Estimated by a model fitted to DFT

According to ML-r2SCAN+rVV10, Cmcm ScGe(111) on Pm-3m ScRh3(100) has a separation work of 4.47 J/m².
According to ML-r2SCAN+rVV10, the Al(111)–berlinite-type GaPO₄(011̄2) interface (remark: this method failed a lab check: a work of adhesion's change between two substrates) has an ideal work of separation (W_sep) of 1.35 J/m².
At the ML-r2SCAN+rVV10 level, monoclinic Nb₂Se(100) grown on cubic OsSi(110) (remark: this method failed a lab check: work of separation) shows a separation work of 2.49 J/m².
At the ML-r2SCAN+rVV10 level, I4/mcm Ta2Ni(211) on I4/mmm HfH2(101) shows a separation work of 3.56 J/m².
According to ML-r2SCAN+rVV10, tetragonal SrWO₄(101) grown on rhombohedral AlF₃(011̄2) has a separation work of 0.37 J/m².
At the ML-r2SCAN+rVV10 level, Fd-3m ZrW2(110) on P-4m2 Si3Ge(112) [diamond structure (110)] (remark: this method failed a lab check: work of separation) shows a separation work of 4.47 J/m².
At the ML-r2SCAN+rVV10 level, the La(111)–Al-terminated aluminium diboride-type AlB₂(0001) interface (remark: this method has passed no lab check, and failed one on pairs that react) shows an ideal work of separation (W_sep) of 2.43 J/m².
At the ML-r2SCAN+rVV10 level, orthorhombic Ga(001) grown on cubic NaF(100) (remark: this method failed a lab check: work of separation) shows a separation work of 0.31 J/m².
At the ML-r2SCAN+rVV10 level, Pm-3m Cu3Au(110) on R-3m B(01-12) (remark: this method failed a lab check: work of separation) shows a separation work of 3.25 J/m².
At the ML-r2SCAN+rVV10 level, Fm-3m Co2MnSi(111) on P4/mmm PdHg(101) shows a separation work of 2.85 J/m².
At the ML-r2SCAN+rVV10 level, cubic V₃Si(100) grown on cubic ZrRu(100) shows a separation work of 5.46 J/m².
According to ML-r2SCAN+rVV10, hexagonal Nd(0001) grown on trigonal Ta₂C(0001) has a separation work of 3.17 J/m².
According to ML-r2SCAN+rVV10, Fm-3m Rh(111) on P6/mmm YGa2(0001) has a separation work of 4 J/m².
At the ML-r2SCAN+rVV10 level, P213 PtAl(110) on Im-3m Li(110) shows a separation work of 2.68 J/m².
According to ML-r2SCAN+rVV10, cubic ZnGa₂O₄(100) grown on rhombohedral LaCuO₂(011̄2) has a separation work of 1.63 J/m².
At the ML-r2SCAN+rVV10 level, monoclinic CuAl(001) grown on cubic RuAl(100) shows a separation work of 5.12 J/m².
According to ML-r2SCAN+rVV10, trigonal Sb₂Te(0001) grown on trigonal Ni₂In₃(0001) has a separation work of 1.25 J/m².
At the ML-r2SCAN+rVV10 level, cubic Rh(110) grown on hexagonal La(0001) shows a separation work of 4.56 J/m².
According to ML-r2SCAN+rVV10, P42/mnm TaO2(101) on Pm-3m HfRu(110) has a separation work of 2.56 J/m².
At the ML-r2SCAN+rVV10 level, cubic PdAs₂(111) grown on hexagonal WSe₂(0001) (remark: this method failed a lab check: work of separation) shows a separation work of 0.68 J/m².
According to ML-r2SCAN+rVV10, hexagonal ZrNi₃(101̄1) grown on orthorhombic TiGe₂(111) has a separation work of 3.73 J/m².
At the ML-r2SCAN+rVV10 level, hexagonal CuScO₂(101̄0) grown on hexagonal MoSe₂(0001) shows a separation work of 0.4 J/m².
According to ML-r2SCAN+rVV10, orthorhombic Y₃TaO₇(010) grown on orthorhombic AlGaN₂(100) [wurtzite (11-20)] has a separation work of 1.6 J/m².
According to ML-r2SCAN+rVV10, Ba(110) on ZrO2(001) (baddeleyite structure) (remark: this method failed a lab check: a work of adhesion's change between two substrates) has an ideal work of separation (W_sep) of 1.24 J/m².